Machine-learning estimates for known or invented materials

ML-r2SCAN predicts that TiTaW14 [Cmmm] has an imaginary dielectric function ε2 (interband only) at 3 eV of 19.4.